# Learned estimates of DFT results for materials that may not exist

La2Ni5Pt5 (Pmmm) / ML-DFT-r2SCAN / predicted Eg 0.00 eV
Lu2CH2 (P-3m1) / ML-DFT-r2SCAN / predicted Eg 0.00 eV
SrLi4CaGe2O8 (No. 25) / ML-DFT-r2SCAN / predicted Eg 4.71 eV
Ba2SrCa9O12 (No. 160) / ML-DFT-r2SCAN / predicted Eg 3.27 eV
Pd8AuSb2 (No. 12) / ML-DFT-r2SCAN / predicted Eg 0.00 eV
Na4CdFe2SnO8 (No. 12) / ML-DFT-r2SCAN / predicted Eg 1.71 eV
La2NiAu3 (No. 69) / ML-DFT-r2SCAN / predicted Eg 0.00 eV
Cs2Mo2O5 (R3) / ML-DFT-r2SCAN / predicted Eg 0.79 eV